Estimates from a network trained on simulations for materials that may not exist (not calculations).

tetragonal HgI2 (001) with a chalcopyrite AgAlTe2 (110) overlayer | ML-r2SCAN+rVV10 (remark: this method failed a lab check) | work of separation: 0.17 J/m²
rhombohedral BaSiF6 (11-20) with a hexagonal BaAg5 (11-21) overlayer | ML-r2SCAN+rVV10 (remark: this method failed a lab check) | work of separation: 0.43 J/m²
CsCl-type NdCd (100) with a hexagonal Ru (10-11) overlayer | ML-r2SCAN+rVV10 (remark: this method failed a lab check) | work of separation: 3.69 J/m²
Pm-3m BaSnO3(110) on R-3m RbLaO2(10-14), fit 2 | ML-r2SCAN+rVV10 (remark: this method failed a lab check) | work of separation: 0.72 J/m²
hexagonal BeO (10-10) with a rhombohedral RbHoO2 (10-14) overlayer | ML-r2SCAN+rVV10 (remark: this method failed a lab check) | work of separation: 1.01 J/m²
I4/mcm Ta2B(001) on C2/m Ga2O3(100), fit 2 | ML-r2SCAN+rVV10 (remark: this method failed a lab check) | work of separation: 2.51 J/m²
tetragonal AlGaAs2 (001) [zincblende (100)] with a cubic AgBr (100) overlayer | ML-r2SCAN+rVV10 (remark: this method failed a lab check) | work of separation: 0.84 J/m²
tetragonal CdZnTe2 (100) [zincblende (110)] with a hexagonal VP (10-10) overlayer | ML-r2SCAN+rVV10 (remark: this method failed a lab check) | work of separation: 0.66 J/m²
Fm-3m Cu(110) on C2/c SrSiO3(100), fit 4 | ML-r2SCAN+rVV10 (remark: this method failed a lab check) | work of separation: 0.80 J/m²
tetragonal CdZnTe2 (100) [zincblende (110)] with a cubic Mg2Ge (111) overlayer | ML-r2SCAN+rVV10 (remark: this method failed a lab check) | work of separation: 0.58 J/m²
tetragonal Fe2B (211) with a cubic TiN (100) overlayer | ML-r2SCAN+rVV10 (remark: this method failed a lab check) | work of separation: 2.38 J/m²
hexagonal Ru7B3 (10-10) with an antifluorite Rh2P (100) overlayer, coincidence cell 2 | ML-r2SCAN+rVV10 (remark: this method failed a lab check) | work of separation: 5.00 J/m²
Fm-3m ScN(100) on P-3m1 Pr2O3(0001) | ML-r2SCAN+rVV10 (remark: this method failed a lab check) | work of separation: 1.19 J/m²
Pm-3m Mg3NF3(100) on Pnma BaH2(001) | ML-r2SCAN+rVV10 (remark: this method failed a lab check) | work of separation: 0.83 J/m²
tetragonal ThOSe (001) with a tetragonal GeO2 (100) overlayer | ML-r2SCAN+rVV10 (remark: this method failed a lab check) | work of separation: 0.34 J/m²
orthorhombic Nb2B3 (010) with a hexagonal Hf (0001) overlayer | ML-r2SCAN+rVV10 (remark: this method failed a lab check) | work of separation: 4.44 J/m²
cubic PbSe (100) with an orthorhombic Al4CO4 (110) overlayer | ML-r2SCAN+rVV10 (remark: this method failed a lab check) | work of separation: 0.69 J/m²
C15 NdMg2 (111) with a monoclinic ZrTe3 (001) overlayer | ML-r2SCAN+rVV10 (remark: this method failed a lab check) | work of separation: 1.87 J/m²
trigonal Er2O2Se (01-11) with a cubic HfO2 (110) overlayer, coincidence cell 3 | ML-r2SCAN+rVV10 (remark: this method failed a lab check) | work of separation: 1.62 J/m²
Pnma NiGe(001) on Pnma MoO3(100) | ML-r2SCAN+rVV10 (remark: this method failed a lab check) | work of separation: 0.93 J/m²
P63/mcm Y5Si3(10-10) on I-42d CuGaS2(110) | ML-r2SCAN+rVV10 (remark: this method failed a lab check) | work of separation: 2.27 J/m²
tetragonal ZnF2 (101) with a hexagonal Pd2Si (10-10) overlayer, coincidence cell 3 | ML-r2SCAN+rVV10 (remark: this method failed a lab check) | work of separation: 0.96 J/m²
monoclinic Pt6Si5 (001) with a WC-type MoP (10-10) overlayer | ML-r2SCAN+rVV10 (remark: this method failed a lab check) | work of separation: 2.73 J/m²
Fm-3m NiSi2(111) on P6/mmm AuPd5(11-21) | ML-r2SCAN+rVV10 (remark: this method failed a lab check) | work of separation: 3.84 J/m²